Estimated by a model fitted to DFT

## GaN, lithium-tantalum pair (Li_Ga–Ta_Ga)
ML-estimated HSE06 results
binding energy (positive if they attract) (Li_Ga(-1) + Ta_Ga(+2) → Li_Ga–Ta_Ga(+1)): 1.4 eV

## polar orthorhombic HfO2 (No. 29), magnesium-sulfur pair (Mg_Hf–S_O)
estimated HSE06 results
binding energy (positive if they attract) (Mg_Hf(-2) + S_O(+2) → Mg_Hf–S_O(0)): 1.79 eV

## 4H-SiC (No. 186), carbon-nickel pair (C_Si–Ni_i)
ML-estimated HSE06 results
binding energy (positive if they attract) (between neutral defects): 1.02 eV

## cubic diamond (C), tin-chlorine pair (Sn_C–Cl_i)
ML-estimated HSE06 results
binding energy (positive if they attract) (Fermi level at the conduction band's bottom): 0.91 eV

## β-Ga2O3, rhenium-vacancy pair (Re_Ga–Vac_O)
ML-HSE06 results
binding energy (positive if they attract) (Re_Ga(+1) + v_O(0) → Re_Ga–v_O(+1)): 0.19 eV

## GaAs, hafnium-zinc pair (Hf_Ga–Zn_Ga)
ML-estimated HSE06 results
binding energy (positive if they attract) (between neutral defects): 1.67 eV

## Ge, gallium-copper pair (Ga_Ge–Cu_i)
ML-predicted HSE06 results
binding energy (positive if they attract) (Fermi level at the valence band's top): 0.41 eV

## alpha-quartz SiO2 (No. 154), zinc-silicon pair (Zn_Si–Si_i)
ML-HSE06 results
binding energy (positive if they attract) (Zn_Si(-2) + Si_i(0) → Zn_Si–Si_i(-2)): 1.3 eV